Wherever a method is named below, the value is a machine-learned estimate of what it would give, not a calculation or measurement. Some random noise has been added.

For B-terminated TiB2 (0001) (aluminium diboride structure) coated with Pt (111), with 3.6 atoms/nm² of B at the boundary (remark: not checked against measurements), the work of adhesion (energy per area to part the interface into relaxed surfaces, leaving the impurity where the energy is lower) at the ML-r2SCAN level of theory is 2.60 J/m2.
Note that the ML-r2SCAN+rVV10 relaxed work of separation (impurity left on the energetically preferred surface) for RuAl (110) on Sr-terminated SrZrO3 (101) (orthorhombic perovskite structure) with a sheet density of 4.5e14 Ti atoms per cm² trapped beneath the film (remark: this method failed a lab check: a work of adhesion's change between two substrates) is 2.2 J/m2.
Estimated film-substrate work of separation (including relaxation, with the impurity remaining on the surface where it is more stable) for the interface between W (110) and HfN (110) (rock salt structure) containing a sheet density of 4.6e14 S atoms per cm² (remark: not checked against measurements) (ML-r2SCAN): about 2.0 J/m2.
With ML-r2SCAN+rVV10, the work of separation for K (110) on TiAl-terminated Ti3AlC (001) (antiperovskite structure) with C at an areal density of 2.9 nm^-2 between them (remark: this method has passed no lab check, and failed one on pairs that react) is 0.67 J/m2.
Next is Co (0001) on TiN (110) (rock salt structure) with O at 6.3 atoms per nm² between them (remark: this method has passed no lab check, and failed one on pairs that react), where ML-r2SCAN+rVV10 puts the relaxed separation work (lower of the values for leaving the impurity on the film or on the substrate) at 1.3 J/m2.
Going by ML-r2SCAN+rVV10, the relaxed work of separation (impurity left on the energetically preferred surface) for Rh (001) on La2O3 (0001) (A-type sesquioxide structure) with C at a coverage of 0.60 ML between them (remark: this method failed a lab check: a work of adhesion's change between two substrates) should be about 1.7 J/m2.
If you need the work of separation for Pd (111) on RuO2 (100) (rutile structure) with a sheet density of 1.4e15 F atoms per cm² where the two meet (remark: this method has passed no lab check, and failed one on pairs that react), ML-r2SCAN+rVV10 gives 1.9 J/m2.
